Estimates, from a fitted model

Columns: ML-estimated forbidden gap [eV]; ML-estimated formation enthalpy [eV/atom]; ML-estimated Debye θ [K]; ML-estimated average atomic volume [Å³/atom]; ML-estimated bulk modulus B [GPa]
Y2Ni0.9Co0.1MnO6 | 1.6, -2.85, 488, 10.85, 180
Cmmm Ca₂HfTe₄ | 0.9, -1.43, 189, 32.5, 36
Se2Ta2O9 | 4.1, -2.05, 294, 14.54, 48
Cr3Te2S3F11 | 2.2, -1.99, 236, 16.74, 22
RbNdSi₂O₆ | 6.3, -3.25, 395, 15.08, 65
SrZr₀.₅Ti₀.₅N₂ | 1.7, -1.53, 415, 15.29, 110
Sr₅(FeO₃)₃F | 2.3, -2.71, 417, 13.81, 120
Cs4Sb2MnCl12 | 2.8, -1.66, 163, 31.5, 17
RbEr₂PS₇ | 2.9, -1.49, 239, 24.1, 35
Li₃Hf₃NbO₁₀ | 4.3, -3.25, 488, 11.05, 140
Eu₀.₄Fe₀.₆O | 1.1, -2.24, 379, 12.81, 110
Sr₈.₀₀₇Ge₀.₇₉₆₈Sn₁.₂₄₆₂Bi₇.₉₄₉Se₂₄ | 0.73, -1.06, 190, 28.6, 41
Fm-3m Na0.94Li0.06I | 5.7, -1.48, 165, 33.5, 17
Sn₀.₀₄Ge₀.₉₆Se | 1.1, -0.28, 218, 23.4, 34
Eu₃As₄S₉ | 1.7, -1.07, 225, 24.2, 33
Cs₂KIn₀.₈Al₀.₂Cl₆ | 4.9, -2.05, 170, 31.6, 18
LiZn₀.₈Mn₀.₂NO₃ | 2.9, -1.24, 348, 11.63, 48
La₂.₄Y₀.₆Ag₀.₈₂SnS₇ | 2.2, -1.74, 268, 23.3, 61
SrCeCuO0.75Se2.25 | 1.9, -2.11, 240, 22.6, 56
Y₁.₀₆Bi₀.₉₄S₃ | 1.3, -1.35, 233, 24.2, 51
NaCr2AuO8 | 1.7, -1.43, 263, 14.15, 36
Ba5SSe4 | 3.3, -2.35, 209, 35.0, 42
KZnP3O9 | 7.0, -2.42, 387, 14.37, 36
K2AgBiBr4.3I1.7 | 2.2, -1.10, 133, 35.8, 20
KYO₂ | 6.1, -3.09, 463, 15.93, 80
TlDyO₂ | 2.6, -2.61, 248, 17.01, 90
ScAg(ZrS₃)₂ | 1.5, -1.64, 274, 21.7, 66
RbMg4P3 | 1.9, -0.82, 358, 23.9, 36
Na₂Ca₃Nb₂O₉ | 4.5, -2.97, 466, 13.80, 80
NaErAs₂S₆ | 2.2, -0.88, 237, 22.7, 32
Li₂ZnSn₀.₅₅Hf₀.₄₅S₄ | 2.6, -1.24, 301, 20.1, 45
Al0.51Sb1.49S0.03 | 0.73, -0.16, 229, 28.4, 44